Neural-network predictions (not simulated directly).

Li6LaAs3 (#157), (10-12) facet
functional: ML-r2SCAN
E_vac − E_VBM: 3.65 eV

MgB2C2 (#59), interstitial rhodium atom (Rh_i)
functional: an ML model of the study of a defect (r2SCAN, against HSE06's band edges)
remark: further charges may be stable
ΔEf of the defect at midgap under optimal growth conditions for its formation: 4.81 eV